YMg2Ga4(107) in I4/mmm, #139 was studied in ML-DFT-r2SCAN, where its workfunction equals 3.89 eV. Within ML-DFT-r2SCAN, BaAl3 in P2_1/c, #14 is found to have a shear modulus of 28.2 GPa. Pd on Sb's site in Sb8Se9S3 in P-1 was studied in an ML model of the study of a defect (r2SCAN+rVV10, against HSE06's band edges) (remark: further charges may be stable), where its E_form (mid-gap Fermi level, growth conditions favoring the defect) equals 0.73 eV. Ca diffusion via vacancies in CaMoO4 in I4_1/a, #88 (ion charge: 2, path: the easiest) was studied in ML-r2SCAN on a learned potential's paths, where its diffusion barrier equals 1.96 eV. Sr and P on each other's sites in Sr3P4 in Fdd2 (charge: 0) was studied in ML-DFT-r2SCAN, where its formation energy of a close antisite pair equals 3.77 eV. Within ML-r2SCAN with HSE06's shift, amorphous Sn5Te62Se33 (remark: a learned potential made the glass; this method failed a lab check) is found to have an estimated optical gap E_opt from Tauc extrapolation of 0.57 eV. the SrTiO3(110)/RbNdO2(10-14) interface was studied in ML-r2SCAN+rVV10 with HSE06 band edges (remark: 4f levels left out), where its barrier height for holes going from SrTiO3 to RbNdO2 equals -1.11 eV. Within ML-DFT-r2SCAN, ThVGa3 in P3m1, #156 is found to have an estimated Eg of 0.00 eV.